- GaTe [C2/m], Se_Te, at the allowed chemical potentials that minimize its formation energy: ML-r²SCAN+rVV10 with HSE06 band edges (remark: further charges may be stable) formation energy in the +1 charge state with the Fermi level at the valence band maximum 0.64 eV
- BaAs2 [Pc], C_As, at the allowed chemical potentials that minimize its formation energy: ML-r²SCAN+rVV10 with HSE06 band edges (remark: further charges may be stable) formation energy in the +1 charge state with the Fermi level at the valence band maximum 2.79 eV
- BiPdY [F-43m], H_i, at the allowed chemical potentials that minimize its formation energy: ML-r²SCAN with HSE06 band edges (remark: further charges may be stable) formation energy in the +1 charge state with the Fermi level at the valence band maximum 1.76 eV
- VCs3Te3S [Pnma], S_Te, at the allowed chemical potentials that minimize its formation energy: ML-r²SCAN+rVV10 with HSE06 band edges (remark: further charges may be stable) formation energy in the +1 charge state with the Fermi level at the valence band maximum 0.21 eV